Estimates for ideal, clean interfaces

hexagonal Zr5Al3C(0001) on top of cubic TmAu(111); ML-predicted r2SCAN+rVV10; separation work: 3.14 J m-2